Estimates only: a machine-learned model predicted what each named method would give, and no value below is a calculation or measurement. Some random noise has been added.

The short answer is that the estimated r2SCAN segregation energy for a single C atom replacing Si at the plane of contact between PtGe₂ and Si(110) (remark: an idealized interface) is -0.4 eV.
Our estimated HSE06 estimate of the complex binding energy for neutral pair from neutral constituents (> 0 is attractive) for the Y_Si–N_i center in zinc-blende SiGe (ordered mixed crystal) is about 1.9 eV.
For reference, the estimated HSE06 binding energy for neutral defects (energy released on pairing) for the H<sub>As</sub>-C<sub>i</sub> complex in cubic GaAs is 3.4 eV.
Turning to a P–Cu defect pair (P_Ge–Cuᵢ) in α-germanium, the estimated HSE06 binding energy Eb for neutral defects (energy cost of separating the pair) amounts to 0.5 eV.
This section concerns the copper-lithium pair (Cu$_{i}$–Li$_{i}$) in zinc-blende SiC, whose binding energy (positive if they attract) (between neutral defects) in estimated HSE06 is about 0.95 eV.
Modelling Pd replacing Ga complexed with Br replacing N in wurtzite GaN (No. 186) with estimated HSE06, one finds that the binding energy (positive if they attract) (between neutral defects) is 2.0 eV.
Our estimated HSE06 estimate of the Eb for neutral defects (positive = bound) for Cl(O)-Cd(Zr) in baddeleyite (ZrO₂) is 5.3 eV.
The estimated HSE06 data give the binding energy (positive if they attract) (between neutral defects) for the (S_i–Ru_Si) defect complex in sinoite (Si2N2O) as 2.7 eV.
The short answer is that the estimated HSE06 Eb (positive = bound) for neutral defects for Br on O's site next to interstitial Zr in HfZrO4 (Pc, an ordered alloy) is -0.9 eV.
System: a nearest-neighbor V_Ge–Sr_Ge pair in zinc-blende SiGe (compositionally ordered alloy); functional: estimated HSE06; binding energy of the complex (neutral defects, isolated defects minus complex): 3.2 eV.
For reference, the estimated r2SCAN interface segregation energy for the Rh₂Si/Si(111) heterointerface hosting a single Cu interstitial (remark: an idealized interface) is about -2.0 eV.
With exchange and correlation described by estimated HSE06, the binding energy of the added interstitial for a single Sb3V defect in diamond cubic silicon with interstitial Co attached (remark: all defects neutral) is 2.4 eV.
